Sr5In2As6(010) surface (Pbam), from the bulk band edges / ML-r2SCAN+rVV10 / E_vac − E_VBM 2.59 eV
KLi2SbS4 (I-42m), (103) surface, from the bulk band edges / ML-HSE06 / E_vac − E_VBM 6.52 eV
KCuPdSe5(001) surface (P21/m), from the bulk band edges / ML-HSE06 / E_vac − E_VBM 4.21 eV
Bi3InSn2S8(20-1) surface (C2/m), from the bulk band edges / ML-HSE06 / E_vac − E_VBM 5.00 eV
germanium(II) telluride (GeTe) (Pnma), (101) facet, from the bulk band edges / ML-r2SCAN+rVV10 / E_vac − E_VBM 4.56 eV
Fr3CoBr5 (I4/mcm), (100) surface, from the bulk band edges / ML-HSE06 / E_vac − E_VBM 6.32 eV
Ba4ZrO6(112) surface (I4/mmm), from the bulk band edges / ML-HSE06 / E_vac − E_VBM 3.60 eV
Co2ZrO5 (Pnma), (001) surface, from the bulk band edges / ML-r²SCAN / E_vac − E_VBM 6.82 eV
dizinc pyrophosphate (Zn2P2O7) (P-1), (001) facet, from the bulk band edges / ML-HSE06 / E_vac − E_VBM 9.33 eV
ordered LiCaSb0.75As0.25(230) surface (Pmn21), from the bulk band edges / ML-r²SCAN / E_vac − E_VBM 3.39 eV
AlHfTaO6(021) surface (Pbcn), from the bulk band edges / ML-r2SCAN+U / E_vac − E_VBM 7.87 eV
Ca2Sb2Se5(001) surface (P21/c), from the bulk band edges / ML-HSE06 / E_vac − E_VBM 5.44 eV
CaFe2O4-type strontium yttrate(100) surface, from the bulk band edges / ML-r²SCAN / E_vac − E_VBM 3.98 eV
Sr2Ca2Sb2O(116) surface (I4/mmm), from the bulk band edges / ML-HSE06 / E_vac − E_VBM 3.71 eV
BaMn3S4(010) surface (P21/m), from the bulk band edges / ML-r2SCAN+rVV10 / E_vac − E_VBM 5.18 eV
NaLiZrSe3(001) surface (P21/m), from the bulk band edges / ML-HSE06 / E_vac − E_VBM 4.67 eV
magnesium carbodiimide (MgCN2) (I-42d), (001) facet, from the bulk band edges / ML-HSE06 / E_vac − E_VBM 7.14 eV
RbScTe2(110) surface (I4/mcm), from the bulk band edges / ML-HSE06 / E_vac − E_VBM 3.41 eV
phenyl cyanide (C7H5N) (C2/c), (111) facet, from the bulk band edges / ML-HSE06 / E_vac − E_VBM 6.09 eV
Ca2Ti3O8 (C2/m), (100) surface, from the bulk band edges / ML-HSE06 / E_vac − E_VBM 4.44 eV
C4H6S4(001) surface (P21/c), from the bulk band edges / ML-HSE06 / E_vac − E_VBM 5.59 eV
Nb2S5(11-20) surface (P321), from the bulk band edges / ML-HSE06 / E_vac − E_VBM 6.02 eV
K6MnTe4 (P63mc), (10-10) surface, from the bulk band edges / ML-r2SCAN+rVV10 / E_vac − E_VBM 3.03 eV
La2ZrO5(001) surface (Pnma), from the bulk band edges / ML-HSE06 / E_vac − E_VBM 6.27 eV